Surrogate-model predictions:

ML-r2SCAN predicts that HfAl2N3 (Cm, No. 8) has an effective LO phonon energy ħω_LO of 80 meV.

ML-r2SCAN predicts that NaLi2Sc3O6 (C2/c, No. 15) has an effective LO phonon energy ħω_LO of 79 meV.

ML-r2SCAN gives Na4Tl2SiGe2S9 (I4mm, No. 107) an effective LO phonon energy ħω_LO of 19 meV.

ML-r2SCAN gives BaCa7Nb8F48 (P1) an effective LO phonon energy ħω_LO of 43 meV.

ML-r2SCAN predicts that RbK3Mg2Sn2 (Pm, No. 6) has an effective LO phonon energy ħω_LO of 14 meV.

ML-r2SCAN predicts that TlClO2 (Cm) has an effective LO phonon energy ħω_LO of 24 meV.

ML-r2SCAN gives LiP4N7 (C2/c, No. 15) an effective LO phonon energy ħω_LO of 107 meV.

ML-r2SCAN predicts that PtMo2O7 (P21, No. 4) has an effective LO phonon energy ħω_LO of 65 meV.

ML-r²SCAN+rVV10 and r²SCAN gives Ga4GeAs2Se (I-42m, No. 121) an effective LO phonon energy ħω_LO of 30 meV.

ML-r2SCAN predicts that K4TiO4 (P-1) has an effective LO phonon energy ħω_LO of 41 meV.

ML-r2SCAN predicts that Mg2GaSbO6 (R3, No. 146) has an effective LO phonon energy ħω_LO of 78 meV.

ML-r2SCAN predicts that LiLa4CuO8 (Cmmm, No. 65) has an effective LO phonon energy ħω_LO of 54 meV.